# Learned estimates of DFT results for known or invented materials

We ran ML-HSE06 on the (001) surface of AgBCl4 (Pnma) (from the bulk band edges) and found that its ionization energy is 8.12 eV.

We ran ML-r²SCAN+rVV10 on the (110) surface of HgAl2S4 (I-4) (from the bulk band edges) and found that its ionization energy is 7.27 eV.